The numbers that follow are not calculations or measurements: all are machine-learned estimates of what the specified method would give. Some random noise has been added.

For an interface holding N at 7.2 atoms per nm² between Y(0001) and anti-CdI2-type Ta2C(01-11) (remark: this method has passed no lab check, and failed one on pairs that react), the work of separation (relaxed separated slabs minus the joined interface, per unit area, with the impurity on its preferred side) expected from ML-predicted r2SCAN+rVV10 is 2.64 J/m2.
Here the pair binding energy (energy of the isolated neutral defects minus that of the neutral pair) for a vacancy on the In sublattice in In0.5Ga0.5As, with In and Ga in alternate (001) planes (the real alloy is mostly random) after capturing Ti at an interstitial site is given by ML-predicted HSE06 as about 3.65 eV.
Question: For Ge on the Si sublattice at the interface of Si(111) with an overlayer of Pd5B2 (remark: an idealized interface), what is the interfacial segregation energy in ML-predicted r2SCAN? Answer: about 0.1 eV.
For a system consisting of the Eu/SiGe(001) heterointerface hosting an extra Mn atom between lattice sites (remark: an idealized interface), the ML-predicted r2SCAN dopant segregation energy is -2.3 eV.
With the ML-predicted r2SCAN functional, the best-site segregation energy for an interstitial Au atom at the plane of contact between Pt and Ge(110) (remark: an idealized interface) works out to -1.9 eV.
With ML-predicted r2SCAN, the relaxed adhesion energy (work per area to split the interface, minimized over which surface keeps the impurity) for NbC(001) (rock salt structure) coated with Sn(100), with C at 0.58 monolayer coverage at the boundary (remark: not checked against measurements) is 1.0 J/m².
The value we adopt for the ML-predicted HSE06 neutral-pair binding energy (positive when the pair is more stable than its separate neutral parts) of the nearest-neighbour pair of one Nb atom in an interstitial position and one Sb atom in place of a host O atom in Sc2O3 (Ia-3) is 3.9 eV.
When Ti(0001) on ScN(001) (rock salt structure) with a sheet density of 4.0e14 B atoms per cm² between them (remark: this method failed its lab check) is treated with ML-predicted r2SCAN+rVV10, the impurity-modified work of separation is about 2.7 J/m2.
Method: ML-predicted r2SCAN; property: energy of segregation (dopant at the optimal interface site minus dopant in the semiconductor); structure: a single Na interstitial located at the Si(110)/ZrSi2 (C49) boundary (remark: an idealized interface); value: -2.0 eV.
